Surrogate-model predictions

Calculations on a complex of a lithium interstitial and an oxygen atom at an interstitial site in HfO2 [Pca21] with ML-estimated HSE06 (remark: shallow levels aren't counted) yield a transition level for +2/+1 relative to the VBM of 0.59 eV.